Within ML-r2SCAN+rVV10, amorphous phosphorus gallium oxynitride (P0.58Ga0.42O1.362N0.479) (remark: a learned potential made the glass) is found to have a Young's modulus of 89 GPa.
Within ML-r2SCAN+rVV10, amorphous boron phosphorus silicon oxynitride (B0.51P0.29Si0.2O0.27N1.08) (remark: a learned potential made the glass) is found to have a Young's modulus of 155 GPa.